Crystal; Space group; System; Method; Remark; Result
a-Ta0.63Si0.37Ox; -; -; an ML model of a learned potential; -; density 5.03 g/cm³
bilayer CuTeBr; -; -; ML-r2SCAN+rVV10; this method failed a lab check; work of separation 0.318 J/m²
monolayer ZrSe2 on Cu(111); -; -; ML-r2SCAN+rVV10 with HSE06 band edges; this method failed a lab check; electron barrier 0.22 eV
monoclinic Sn2AgSbO6 (1 0 0) surface; P21/m, no. 11; -; ML-r2SCAN+rVV10; -; ionization energy 5.36 eV
hexagonal CaIr2In9; P6/mmm, no. 191; -; ML-r²SCAN; -; shear modulus 30.3 GPa
cubic W; Im-3m, no. 229; Ag in dilute solid solution; ML-r²SCAN; -; heat of solution from its element 2.68 eV
a-La0.6Ga0.4O1.5/single-layer WS2 stack; -; -; ML-r2SCAN with hybrid band edges; "a learned potential made the glass; this method failed a lab check"; electron barrier 2.69 eV
a-In–Ge–Te–Se (13 at.% In, 4 at.% Ge, 68 at.% Te and 15 at.% Se); -; -; ML-r2SCAN+rVV10; a learned potential made the glass; formation energy -0.08 eV/atom
tetragonal MgZrNi2Bi2 (0 0 1) surface; I-42d, no. 122; from the bulk band edges; ML-r²SCAN; -; ionization energy 3.75 eV
tetragonal SrMg2V2O8; I41cd, no. 110; -; ML-HSE06; -; electronic permittivity 3.41
crystalline HfZrN2 in contact with a-ZrO2, with 4.5 interfacial O atoms per nm²; -; -; ML-r²SCAN; a learned potential made the glass; unrelaxed work of separation 5.25 J/m²
LuAcS3; Cmcm; (111) surface; ML-r2SCAN+rVV10; -; ionization energy 5.59 eV
crystalline Ti3ScN4 on amorphous Al2O3; -; -; ML-r²SCAN; "a learned potential made the glass; this method failed a lab check"; effective work function 3.36 eV
Ga(010) on Nb2O5(100); -; -; ML-r2SCAN+rVV10; this method failed a lab check; work of separation 0.80 J/m²
monoclinic In2AlCrSe6; C2/c, no. 15; -; ML-PBEsol+U; without LO-TO splitting; highest zone-center phonon 303 cm⁻¹
rhombohedral Pd2Ta5Sc2N6 (0001) surface; R3m, no. 160; -; ML-RPBE; -; adsorption energy of H by RPBE -0.12 eV